compound	space group	method	remark	result
Os(101̄0)–ML WSi₂N₄ interface	-	ML-r2SCAN+rVV10	-	unrelaxed work of separation 0.55 J/m²
glassy CH (atomic ratio C:H = 68:32, 2.018 g/cc)	-	ML-r2SCAN+rVV10	a learned potential made the glass	formation energy 0.25 eV/atom
CrNbMoO₆	C2/c, #15	ML-r2SCAN+U	-	hole mass 2.52 m_e
amorphous Ge55Te31Sb14	-	ML-r2SCAN+D3	a learned potential made the glass	formation energy 0.05 eV/atom